| Crystal | Symmetry | System | Method | Remark | Result |
|---|---|---|---|---|---|
| amorphous TiO$_2$-Ta$_2$O$_5$-ZrO$_2$ (19.8 mol% Ta$_2$O$_5$ and 15.6 mol% ZrO$_2$, balance TiO$_2$) | - | - | ML-DFT-r2SCAN | a learned potential made the glass | static dielectric constant 25 |
| MgAgKBr$_4$ | No. 11 | - | ML-r²SCAN+rVV10 | - | hole mass 1.8 m_e |
| TlNi$_4$Ho | No. 216 | - | ML-DFT-r2SCAN | - | plasma frequency 3.0 eV |
| Cu$_2$La$_3$Li$_2$P$_3$ | No. 99 | - | ML-DFT-PBEsol | - | bulk modulus 76 GPa |
| film of Mg$_2$Y on InGaP$_2$(110) | - | - | ML-r²SCAN with HSE06 band edges | this method failed a lab check | electron barrier 0.7 eV |
| ordered PbZr$_{0.25}$Ti$_{0.75}$O$_3$ | No. 107 | F at the O position | ML-DFT-HSE06 | further charges may be stable | transition level above valence band (+1/0) 2.9 eV |
| Ga$_2$RhY$_8$ | No. 12 | - | ML-DFT-r2SCAN | - | bulk modulus 55 GPa |
| Ba8InGe2 | C2/m | - | ML-DFT-r2SCAN | - | formation energy -0.4 eV/atom |
| amorphous S$_{59}$Ge$_{21}$In$_{11}$Te$_9$ | - | - | ML-r²SCAN with HSE06's shift | a learned potential made the glass; this method failed a lab check | estimated Tauc gap 1.8 eV |
| Bi$_2$Au$_2$Ba | No. 139 | - | ML-DFT-r2SCAN | - | formation energy -0.5 eV/atom |
| amorphous Y$_2$O$_3$/La$_2$O$_3$-doped SiO$_2$ (12.7 mol% Y$_2$O$_3$ and 8.5 mol% La$_2$O$_3$) | - | - | ML-DFT-r2SCAN | a learned potential made the glass | estimated gap with tail states 4.6 eV |
| amorphous Se$_{58}$Ge$_{20}$Ga$_{16}$As$_6$ | - | - | ML-DFT-HSE06 | a learned potential made the glass | estimated gap without tail states 2.2 eV |
| Ti(11$\bar{2}$0)/1L WSe$_2$ | - | - | ML-r²SCAN+rVV10 | - | unrelaxed work of separation 1.7 J/m² |
| Na3Sr2Cl7 | Cmc21 | - | ML-DFT-r2SCAN | - | formation energy -2.4 eV/atom |
| MgSb2O5 | P-1 | - | ML-DFT-r2SCAN | - | estimated band gap 2.4 eV |
| Mo$_4$Co$_2$Ga$_5$La$_4$C$_4$ | No. 129 | - | ML-DFT-r2SCAN | - | plasma frequency 2.2 eV |
| ZnBi$_2$O$_4$ | No. 60 | - | ML-r²SCAN+U, with HSE06's ε∞ | - | static dielectric constant 27 |
| a-SiO$_2$/a-HfO$_2$ interface with C–La oxide interlayer (cation ratio 75:25) | - | - | ML-DFT-r2SCAN | a learned potential made the glass; this method failed a lab check; the HfO2 is largely crystalline | threshold shift -0.66 V |
| Ga$_2$La$_2$BaAs$_4$ | No. 2 | (110) facet, from the bulk band edges | ML-DFT-HSE06 | - | ionization potential 3.7 eV |
| La4Ti3O12 | P-3 | O vacancy, in the growth that favours it most | ML-r²SCAN with HSE06 band edges | further charges may be stable | formation energy with Fermi level in mid gap -2.4 eV |
| NaNb$_9$N$_6$Al$_6$ | No. 162 | (0001) facet | an ML model of the study of adsorption in HSE06+D4 (starting from r²SCAN+rVV10's structures) | - | adsorption energy of S by HSE06+D4 -1.5 eV |
| amorphous Y$_{0.76}$Ga$_{0.14}$La$_{0.1}$O$_{1.5}$ | - | - | ML-r²SCAN with HSE06's shift | a learned potential made the glass; this method failed a lab check | estimated Tauc gap 5.1 eV |
| BaLa2Mg9 | R-3m | (0001) surface | ML-DFT-r2SCAN | - | surface energy 0.7 J/m2 |
| CoSr on amorphous SiO2 | - | - | ML-DFT-r2SCAN | a learned potential made the glass | unrelaxed work of separation 2.2 J/m² |